Estimates for ideal, clean interfaces

formula	method	remark	work of separation [J/m²]
cubic YB12(110)/cubic Si(110) interface	estimated r²SCAN+rVV10	this method failed a lab check: work of separation	3.36
orthorhombic BaBr2(001)/rhombohedral ZnPtF6(01-12) interface	estimated r²SCAN+rVV10	-	0.37
rhombohedral PtTe(0001)/cubic Ti2C(111) interface	estimated r²SCAN+rVV10	-	2.79
P2/c ZnWO4(110) on Fm-3m CaF2(111)	estimated r²SCAN+rVV10	-	0.69
tetragonal Co2B(101)/rhombohedral AlF3(10-14) interface	estimated r²SCAN+rVV10	this method failed a lab check: work of separation	0.86
hexagonal LaSeF(0001)/cubic Na2Se(111) interface	estimated r²SCAN+rVV10	-	0.88
tetragonal Ta2Ni(211)/monoclinic NbAs2(20-1) interface	estimated r²SCAN+rVV10	-	3.64
rock-salt PaN(100)/monoclinic ScNbO4(010) interface	estimated r²SCAN+rVV10	this method failed a lab check: work of separation	2.14
I4/mcm Mo5Ge3(101) on P4/mbm YB4(110)	estimated r²SCAN+rVV10	-	3.3
bcc Mo(100)/fcc Pb(100) interface	estimated r²SCAN+rVV10	-	2.68
P6/mmm ThIr5(10-10) on I4/mmm TiAl3(001)	estimated r²SCAN+rVV10	-	4.77
cubic TiC(100)/tetragonal Ti4O5(100) interface	estimated r²SCAN+rVV10	-	3.01
RuAl(110) on MoB(110) (α-MoB structure)	estimated r²SCAN+rVV10	this method has passed no lab check, and failed one on pairs that react	4.1
hexagonal FeSn(20-21)/orthorhombic Cr3C2(001) interface	estimated r²SCAN+rVV10	-	3.27
L12 NbRh3(110)/oP10-CrB4(100) interface	estimated r²SCAN+rVV10	-	5.4
rhombohedral CsICl2(01-12)/ε-GaSe(0001) interface	estimated r²SCAN+rVV10	-	0.16
bcc Cr(111)/hexagonal Hf(0001) interface	estimated r²SCAN+rVV10	-	3.54
hexagonal Ti(10-11)/cubic ZrO2(111) interface	estimated r²SCAN+rVV10	this method failed a lab check: work of separation	2.63
B-terminated ScB2(0001) with a Re(0001) overlayer	estimated r²SCAN+rVV10	this method has passed no lab check, and failed one on pairs that react	6.16
cubic Sr3SnO(100)/tetragonal BaO2(001) interface	estimated r²SCAN+rVV10	this method failed a lab check: work of separation	1.22
trigonal HfTe2(0001)/rhombohedral RbTmO2(10-14) interface	estimated r²SCAN+rVV10	this method failed a lab check: work of separation	0.39
hexagonal MgB2(10-11)/half-Heusler TaRuSb(110) interface	estimated r²SCAN+rVV10	this method failed a lab check: work of separation	2.67
P4/mmm CuAu(110) on Fd-3m C(110)	estimated r²SCAN+rVV10	this method failed a lab check: work of separation	2.73
cubic LaRh2(111)/PbFCl-type CaHBr(001) interface	estimated r²SCAN+rVV10	this method failed a lab check: work of separation	0.51